* HfSe2 monolayer in contact with TiN(100): ML-r2SCAN+rVV10 with HSE06 band edges (remark: this method failed a lab check) n-type barrier height 0.1 eV
* RuAl(110)/MgF2(110): ML-r2SCAN+rVV10 with HSE06 band edges n-type barrier height 2.9 eV
* Nb(110) [Im-3m]/SnF3(100) [Fm-3m] stack: ML-r2SCAN+rVV10 (remark: this method failed a lab check) W_sep 2.2 J m-2
* Sn (tin) (P4_132), dilute limit of Mo doping: ML-DFT-r2SCAN enthalpy of solution from the pure element 2.6 eV